These calculated values have been blurred a little, so none is exact

With approximate HSE06 hybrid DFT, we obtain for B on N's site next to N on B's site in h-BN (P63/mmc) a binding energy Eb for neutral pair from neutral constituents (energy released on pairing) of 6.56 eV.
With approximate HSE06 hybrid DFT, we obtain for Zr at the Hf position neighboring F at the O position in baddeleyite-type hafnium oxide a binding energy Eb for (F_{O}-Zr_{Hf})[-] formed from F_{O}[0] + Zr_{Hf}[-] (energy released on pairing) of 0.4 eV.
Calculations on Ga on Zr's site next to Hf on Zr's site in monoclinic ZrO2 (P21/c) with approximate HSE06 hybrid DFT (remark: the host may rearrange around Ga_Zr–Hf_Zr(+2); the host may rearrange around Ga_Zr(+2)) yield a binding energy Eb for (Ga_{Zr}-Hf_{Zr})[2+] formed from Ga_{Zr}[2+] + Hf_{Zr}[0] (energy released on pairing) of -0.19 eV.